Machine-learning estimates, not calculations

Crystal	Theory	Remark	Result
I4/mmm NbGa3(101) on Pm-3m Ni3Si(110)	estimated r2SCAN+rVV10	-	interface separation energy 4.24 J/m^2
film of YSe(100) on NaCl(100)	estimated r2SCAN+rVV10	this method failed a lab check: work of separation	interface separation energy 0.61 J/m^2
film of Ta<sub>5</sub>N<sub>6</sub>(0001) on Ge<sub>2</sub>ON<sub>2</sub>(010)	estimated r2SCAN+rVV10	this method failed a lab check: work of separation	interface separation energy 3.29 J/m^2
film of α-W(100) on CaSe(100)	estimated r2SCAN+rVV10	this method failed a lab check: work of separation	interface separation energy 1.29 J/m^2
film of Nb(110) on ilmenite-type CaSnO<sub>3</sub>(10-14)	estimated r2SCAN+rVV10	this method failed a lab check: work of separation	interface separation energy 2.83 J/m^2
Zn(0001) on Ta<sub>2</sub>O<sub>5</sub>(111)	estimated r2SCAN+rVV10	this method failed a lab check: a work of adhesion's change between two substrates	work of interfacial separation per unit area 0.41 J/m^2
film of Na(110) on rhombohedral BaTiO<sub>3</sub>(11-20)	estimated r2SCAN+rVV10	this method failed a lab check: work of separation	interface separation energy 0.99 J/m^2
Fd-3m ZrMo2(110) on Pnma NdRhO3(100)	estimated r2SCAN+rVV10	this method failed a lab check: work of separation	interface separation energy 5.14 J/m^2
film of AlB<sub>2</sub>(0001) on Cu<sub>2</sub>CdGeTe<sub>4</sub>(001)	estimated r2SCAN+rVV10	this method failed a lab check: work of separation	interface separation energy 0.89 J/m^2
film of TiAl(101) on NbTe<sub>2</sub>(20-1)	estimated r2SCAN+rVV10	-	interface separation energy 1.34 J/m^2
film of Ir<sub>2</sub>P(110) on WSi<sub>2</sub>(110)	estimated r2SCAN+rVV10	-	interface separation energy 4.33 J/m^2
R-3c Ga2O3(0001) on R-3m Ba3V2O8(0001)	estimated r2SCAN+rVV10	-	interface separation energy 1.37 J/m^2
cubic ZrB12(100) on top of tetragonal Cu2ZnGeS4(001)	estimated r2SCAN+rVV10	this method failed a lab check: work of separation	interface separation energy 1.58 J/m^2
film of CaS(100) on Na<sub>2</sub>O(111)	estimated r2SCAN+rVV10	-	interface separation energy 0.37 J/m^2
film of monoclinic MoO<sub>2</sub>(100) on SrHg(110)	estimated r2SCAN+rVV10	-	interface separation energy 1.53 J/m^2
film of Ni<sub>3</sub>Se<sub>2</sub>(10-11) on KCuO<sub>2</sub>(010)	estimated r2SCAN+rVV10	this method failed a lab check: work of separation	interface separation energy 0.24 J/m^2
film of NbP(101) on RbN<sub>3</sub>(001)	estimated r2SCAN+rVV10	this method failed a lab check: work of separation	interface separation energy 0.7 J/m^2
film of Hf<sub>2</sub>S(0001) on Zr(10-11)	estimated r2SCAN+rVV10	-	interface separation energy 4.15 J/m^2
film of NbRuSb(100) on ZrS<sub>2</sub>(0001)	estimated r2SCAN+rVV10	-	interface separation energy 1.24 J/m^2
film of ZrRu(110) on Pt<sub>2</sub>Si(101)	estimated r2SCAN+rVV10	-	interface separation energy 3.53 J/m^2
Cu3Au(111) on Mo2N(101) (anti-anatase structure)	estimated r2SCAN+rVV10	this method has passed no lab check, and failed one on pairs that react	work of interfacial separation per unit area 2.75 J/m^2
film of tetragonal YSi<sub>2</sub>(103) on RuAl<sub>2</sub>(111)	estimated r2SCAN+rVV10	this method failed a lab check: work of separation	interface separation energy 2.29 J/m^2
film of CoSn<sub>2</sub>(110) on cubic ZrO<sub>2</sub>(110)	estimated r2SCAN+rVV10	this method failed a lab check: work of separation	interface separation energy 0.83 J/m^2
film of Ta<sub>2</sub>Se(001) on LaS(100)	estimated r2SCAN+rVV10	-	interface separation energy 0.87 J/m^2